Q: What does ML-r²SCAN give for amorphous Zr78Pb17Hf5 oxide (remark: a learned potential made the glass)?
A: The static relative permittivity is 24.

Task: estimate the ML-r²SCAN result for the (001) surface of Y2ScZrP4 (P2/m).
Answer: vacuum work function 3.1 eV

Q: What does ML-r²SCAN give for the (11-20) surface of V7Ta6Ru2 (P3m1)?
A: The surface energy γ is 2.9 J m-2.

Q: What does ML-r²SCAN give for the (001) facet of CaLa$_{2}$Sm$_{2}$YRh$_{6}$ (P$\bar{4}$2$_{1}$m)?
A: The surface energy γ is 1.2 J m-2.